# Values estimated by a neural network for known or invented materials (not simulated directly)

[ML-r²SCAN+U] MgRuGaO4 [Imma], at a temperature of 300 K: Γ_4ph as a percentage of Γ_total for heat-carrying phonons = 2.82
[ML-r2SCAN] NaCaI3 [Cmcm], at a temperature of 300 K: Γ_4ph as a percentage of Γ_total for heat-carrying phonons = 18.2
[ML-r²SCAN+rVV10] Bi2CuSbSe5 [Pnma], at a temperature of 300 K: Γ_4ph as a percentage of Γ_total for heat-carrying phonons = 11.2
[ML-r²SCAN+U+rVV10] Rb4Mn3Cl10 [I4/mmm], at a temperature of 300 K: Γ_4ph as a percentage of Γ_total for heat-carrying phonons = 19.0
[ML-r2SCAN] CaVCrInO8 [P222], at a temperature of 300 K: Γ_4ph as a percentage of Γ_total for heat-carrying phonons = 17.1
[ML-r²SCAN+rVV10] Sr3CaInBiP4 [Fdd2], at a temperature of 300 K: Γ_4ph as a percentage of Γ_total for heat-carrying phonons = 8.0
[ML-r2SCAN] La6Lu6Si3S3O20 [Pbcm], at a temperature of 300 K: Γ_4ph as a percentage of Γ_total for heat-carrying phonons = 5.02
[ML-r2SCAN] Sr2BN2F [Pnma], at a temperature of 300 K: Γ_4ph as a percentage of Γ_total for heat-carrying phonons = 15.8
[ML-r2SCAN] yttrium oxyorthogermanate [Pca2_1], at a temperature of 300 K: Γ_4ph as a percentage of Γ_total for heat-carrying phonons = 4.66
[ML-r²SCAN+rVV10] SrCa3S4 [P1], at a temperature of 300 K: Γ_4ph as a percentage of Γ_total for heat-carrying phonons = 7.0
[ML-r2SCAN] Ba3Ca4O7 [Immm], at a temperature of 300 K: Γ_4ph as a percentage of Γ_total for heat-carrying phonons = 15.3
[ML-r²SCAN+rVV10] MgP2 [P2_1/c], at a temperature of 300 K: Γ_4ph as a percentage of Γ_total for heat-carrying phonons = 6.8
[ML-r²SCAN+U] RbV(HBO3)2 [Cmc2_1], at a temperature of 300 K: Γ_4ph as a percentage of Γ_total for heat-carrying phonons = 20.6
[ML-r²SCAN+U] Cs2NpF8 [I4/mmm], at a temperature of 300 K: Γ_4ph as a percentage of Γ_total for heat-carrying phonons = 27.9
[ML-r²SCAN+rVV10] Mg2SeS [I-42d], at a temperature of 300 K: Γ_4ph as a percentage of Γ_total for heat-carrying phonons = 8.8
[ML-r2SCAN] LuWO4Cl [P-1], at a temperature of 300 K: Γ_4ph as a percentage of Γ_total for heat-carrying phonons = 14.1